Compound  Theory  Remark  Reversible work of separation per unit interface area [J m-2]
2L-Nb₂CuY₄  ML-r2SCAN+rVV10  this method failed a lab check  0.371
2L-CrCdSeO₆  ML-r2SCAN+rVV10  this method failed a lab check  0.491
2L-NbSe  ML-r2SCAN+rVV10  this method failed a lab check  0.510
bilayer VCoSe4  ML-r2SCAN+rVV10  this method failed a lab check  0.392
bilayer FeBr2  ML-r2SCAN+rVV10  this method failed a lab check  0.214
bilayer NbCrSe5  ML-r2SCAN+rVV10  this method failed a lab check  0.411
2L-V₂CSe₂  ML-r2SCAN+rVV10  this method failed a lab check  0.389
2L-Sb₂SSe₂  ML-r2SCAN+rVV10  this method failed a lab check  0.300